# Surrogate-model predictions for materials that may not exist (not first-principles results)

In$_{2}$Ti$_{2}$Te$_{3}$Se$_{7}$ (C2/m, no. 12) was studied in ML-r2SCAN+rVV10, where its Young's modulus equals 38 GPa.
Within ML-r2SCANh, GaBO$_{3}$ (R$\bar{3}$c, no. 167) is found to have a volume of 8.5 Å³ per atom.
CuIn$_{2}$Zn$_{2}$AlZr$_{2}$ (Pmmm, no. 47) was studied in ML-r²SCAN, where its permittivity at 633 nm (ε1) equals 7.
Within ML-r2SCAN+U, Ce$_{2}$Br$_{5}$ (P2$_{1}$/m, no. 11) is found to have a largest atomic moment of 1.3 μB.